Estimated by a model fitted to DFT

cubic Mo3Ga(111)/hexagonal Tm(10-11) stack / estimated r2SCAN+rVV10 / work of separation 3.69 J/m²
Fm-3m Na2O(111) on P-3m1 La2O2S(01-11) / estimated r2SCAN+rVV10 / work of separation 0.44 J/m²
I4/mcm Ta5Si3(110) on Fm-3m ThN(100) / estimated r2SCAN+rVV10 / work of separation 2.82 J/m²
fcc Au(100)/orthorhombic K2PtS2(011) stack / estimated r2SCAN+rVV10 (remark: this method failed a lab check: work of separation) / work of separation 0.7 J/m²